Compound & Functional & Interface energy per unit area [J/m²] \\
\hline
LaSi/AlSb(110) & ML-r2SCAN & -0.20 \\